Surrogate-model predictions

ML-estimated HSE06 run on wurtzite GaN [P63mc], In in place of one Ga atom paired with interstitial Cr (remark: shallow levels aren't counted) finished: ε(+3/+2) referenced to the valence band edge = 0.57 eV
surrogate HSE06 run on wurtzite AlN, Ba on Al's site next to interstitial Co (remark: shallow levels aren't counted) finished: -1/-2 ionization level above the VBM = 5.56 eV
estimated HSE06 run on HfZrO4 [Pc], nearest-neighbor pair of a Te atom occupying an O site and a Sc atom occupying a Hf site, an ordered alloy (remark: shallow levels aren't counted) finished: ε(-1/-3) above the valence band maximum = 5.37 eV
surrogate HSE06 run on alpha-quartz SiO2 [P3221], Ca in place of one Si atom next to Sn in place of one Si atom (remark: shallow levels aren't counted) finished: +1/0 level relative to the VBM = 0.91 eV
surrogate HSE06 run on bixbyite In2O3 [Ia-3], Na on the In sublattice with the Lu-on-In substitution as its nearest neighbour (remark: shallow levels aren't counted) finished: thermodynamic charge transition level (0/-1) from the valence band = 0.86 eV
ML-HSE06 run on cubic Y2O3 [Ia-3], B_Y substitutional defect adjacent to an interstitial O atom (remark: shallow levels aren't counted) finished: +2/+1 level relative to the VBM = 0.96 eV
ML-predicted HSE06 run on 4H-SiC, substitutional Ru on the C sublattice paired with Y on the Si site (remark: shallow levels aren't counted) finished: ε(+2/+1) − E_V = 1.4 eV
ML-estimated HSE06 run on hexagonal La2O3, nearest-neighbor pair of interstitial lithium and substitutional yttrium on the lanthanum sublattice (remark: shallow levels aren't counted) finished: E(+1/0) − E_VBM = 5.04 eV
estimated HSE06 run on HfSiO4 [I41/amd], In on the Si site paired with Ni in place of one Hf atom (remark: shallow levels aren't counted) finished: energy of the -2/-3 transition above the valence band top = 2.59 eV
ML-predicted HSE06 run on rutile TiO2, Ga on Ti's site next to Sr on Ti's site (remark: shallow levels aren't counted) finished: ε(-1/-3) − E_V = 0.94 eV